Machine-learning estimates, not calculations

According to estimated r2SCAN+rVV10, I-42d SiO2(100) on R-3 BaSnF6(10-10) has a W_sep of 1.5 J/m^2.
At the estimated r2SCAN+rVV10 level, a Co₂FeAl(100)/CoSn₂(101) junction shows a W_sep of 2.91 J/m^2.
According to estimated r2SCAN+rVV10, an Au(001) coating on B-ended AlB₂(0001) (remark: this method has passed no lab check, and failed one on pairs that react) has a W_sep of 2.12 J/m^2.
According to estimated r2SCAN+rVV10, a MgAu(110)/LaP(100) junction (remark: this method failed a lab check: work of separation) has a W_sep of 1.15 J/m^2.
At the estimated r2SCAN+rVV10 level, a PdGa(100)/Ta₂Ni(101) junction shows a W_sep of 3.83 J/m^2.
At the estimated r2SCAN+rVV10 level, a TiAlN₂(001) [rock salt (100)]/Ir₃Si₄(100) junction shows a W_sep of 2.51 J/m^2.
At the estimated r2SCAN+rVV10 level, P63/mmc Cr2AlC(10-10) on I41/a SrZnF4(101) (remark: this method failed a lab check: work of separation) shows a W_sep of 1.04 J/m^2.
At the estimated r2SCAN+rVV10 level, a SmRh(111)/LiNbO₂(0001) junction (remark: this method failed a lab check: work of separation) shows a W_sep of 1.94 J/m^2.
According to estimated r2SCAN+rVV10, a MgAl₂C₂(0001)/InGaO₃(101̄0) junction has a W_sep of 2.05 J/m^2.
According to estimated r2SCAN+rVV10, a Cu₃Au(111) coating on YB₆(111) (remark: this method has passed no lab check, and failed one on pairs that react) has a W_sep of 1.9 J/m^2.
At the estimated r2SCAN+rVV10 level, a TaS₃(101̄)/Nb₂O₅(111) junction (remark: this method failed a lab check: work of separation) shows a W_sep of 0.31 J/m^2.
According to estimated r2SCAN+rVV10, a PdTe₂(0001)/Mo₃Ga(111) junction has a W_sep of 3 J/m^2.
At the estimated r2SCAN+rVV10 level, a Mo₅Si₃(110)/Ni₃Ge(110) junction shows a W_sep of 5.08 J/m^2.
According to estimated r2SCAN+rVV10, an Au(100)/ZnSnP₂(100) junction (remark: this method failed a lab check: work of separation) has a W_sep of 1.47 J/m^2.
According to estimated r2SCAN+rVV10, I4/m Ti5Se4(100) on P-421m AgYTe2(001) (remark: this method failed a lab check: work of separation) has a W_sep of 0.57 J/m^2.
At the estimated r2SCAN+rVV10 level, Pm-3m YAg(110) on P63mc AlN(11-20) (remark: this method failed a lab check: work of separation) shows a W_sep of 1.71 J/m^2.
According to estimated r2SCAN+rVV10, a TiAl(101) coating on corundum-structured In₂O₃(011̄2) (remark: this method failed a lab check: a work of adhesion's change between two substrates) has a W_sep of 3.21 J/m^2.
At the estimated r2SCAN+rVV10 level, a Nb₂C(201)/Ca₂Ge(100) junction (remark: this method failed a lab check: work of separation) shows a W_sep of 1.77 J/m^2.
At the estimated r2SCAN+rVV10 level, a HfC(100)/KrF₂(101) junction (remark: this method failed a lab check: work of separation) shows a W_sep of 4.02 J/m^2.
According to estimated r2SCAN+rVV10, a TaIrTe₄(001)/Bi₂O₂S(110) junction (remark: this method failed a lab check: work of separation) has a W_sep of 0.37 J/m^2.
According to estimated r2SCAN+rVV10, an IrAs₃(110)/CaCl₂(010) junction has a W_sep of 0.64 J/m^2.
According to estimated r2SCAN+rVV10, a Ta₂Te₃(201̄)/MoB(001) junction has a W_sep of 1.14 J/m^2.
At the estimated r2SCAN+rVV10 level, a KBrO₃(112̄0)/KAuO₂(010) junction shows a W_sep of 0.34 J/m^2.
At the estimated r2SCAN+rVV10 level, P21/c MoO2(010) on R-3m Ba3As2O8(0001) (remark: this method failed a lab check: work of separation) shows a W_sep of 0.55 J/m^2.